Crystal; Theory; Remark; Effective work function of the metal on the dielectric [eV]
amorphous silica with an AuCa overlayer; ML-r2SCAN; "a learned potential made the glass; this method failed a lab check"; 3.07
amorphous silica with an Ag3Co overlayer; ML-r2SCAN; "a learned potential made the glass; this method failed a lab check"; 4.01
amorphous hafnium oxide with an Au3Zr overlayer; ML-r2SCAN; "a learned potential made the glass; this method failed a lab check"; 3.95
amorphous hafnium oxide with a TiY overlayer; ML-r2SCAN; "a learned potential made the glass; this method failed a lab check"; 3.30
amorphous zirconia with a crystalline Cr3Tc overlayer, with 4.5 O/nm² at the interface; ML-r2SCAN; "a learned potential made the glass; this method failed a lab check"; 4.25
InNb on amorphous ZrO2; ML-r2SCAN; "a learned potential made the glass; this method failed a lab check"; 4.03
crystalline Ti3Hf on amorphous ZrO2; ML-r2SCAN; "a learned potential made the glass; this method failed a lab check"; 3.55
amorphous hafnium silicate with a Nb3Be overlayer, with 7 O/nm² at the interface; ML-r2SCAN; "a learned potential made the glass; this method failed a lab check"; 4.38
crystalline MgN on amorphous HfO2; ML-r2SCAN; "a learned potential made the glass; this method failed a lab check"; 3.67
amorphous alumina with a largely disordered MgSr overlayer; ML-r2SCAN; "a learned potential made the glass; this method failed a lab check"; 3.15
amorphous zirconia with an AlPb overlayer, with 4.5 O/nm² at the interface; ML-r2SCAN; "a learned potential made the glass; this method failed a lab check"; 3.76
amorphous zirconia with a crystalline Os3Nb overlayer, with 4.5 O/nm² at the interface; ML-r2SCAN; "a learned potential made the glass; this method failed a lab check"; 4.56
amorphous alumina with a LuSc overlayer; ML-r2SCAN; "a learned potential made the glass; this method failed a lab check"; 3.40
crystalline TaAlC2 on amorphous HfSiO4; ML-r2SCAN; "a learned potential made the glass; this method failed a lab check"; 4.57
amorphous alumina with a strontium overlayer; ML-r2SCAN; "a learned potential made the glass; this method failed a lab check"; 3.28
Ti3Ag on amorphous HfSiO4; ML-r2SCAN; "a learned potential made the glass; this method failed a lab check"; 3.94
amorphous alumina with a crystalline W3HfN4 overlayer, with 7 O/nm² at the interface; ML-r2SCAN; "a learned potential made the glass; this method failed a lab check"; 5.37
largely disordered HfPt on amorphous ZrO2; ML-r2SCAN; "a learned potential made the glass; this method failed a lab check"; 3.66
amorphous alumina with a TiIr overlayer; ML-r2SCAN; "a learned potential made the glass; this method failed a lab check"; 4.04
amorphous zirconia with a PtTa overlayer, with 4.5 O/nm² at the interface; ML-r2SCAN; "a learned potential made the glass; this method failed a lab check"; 4.33
amorphous zirconia with a Ta3Mg overlayer, with 4.5 O/nm² at the interface; ML-r2SCAN; "a learned potential made the glass; this method failed a lab check"; 3.63
amorphous hafnium silicate with a Mn3Au overlayer; ML-r2SCAN; "a learned potential made the glass; this method failed a lab check"; 4.53
amorphous zirconia with a crystalline Ru3Sc overlayer, with 2 O/nm² at the interface; ML-r2SCAN; "a learned potential made the glass; this method failed a lab check"; 4.03
amorphous alumina with a crystalline Au3Zr overlayer, with 4.5 O/nm² at the interface; ML-r2SCAN; "a learned potential made the glass; this method failed a lab check"; 5.05
amorphous zirconia with a largely disordered BeW overlayer, with 7 O/nm² at the interface; ML-r2SCAN; "a learned potential made the glass; this method failed a lab check"; 4.20
crystalline ReW on amorphous HfO2; ML-r2SCAN; "a learned potential made the glass; this method failed a lab check"; 4.22
amorphous hafnium oxide with a crystalline Zr3Nb overlayer; ML-r2SCAN; "a learned potential made the glass; this method failed a lab check"; 3.59
crystalline NbIrN2 on amorphous HfO2; ML-r2SCAN; "a learned potential made the glass; this method failed a lab check"; 4.40
amorphous zirconia with a TiSi3 overlayer, with 2 O/nm² at the interface; ML-r2SCAN; "a learned potential made the glass; this method failed a lab check"; 3.93
LaHf on amorphous Al2O3; ML-r2SCAN; "a learned potential made the glass; this method failed a lab check"; 3.40
amorphous silica with a Rh3Ni overlayer; ML-r2SCAN; "a learned potential made the glass; this method failed a lab check"; 4.63
amorphous hafnium oxide with a Hf3Au overlayer; ML-r2SCAN; "a learned potential made the glass; this method failed a lab check"; 3.49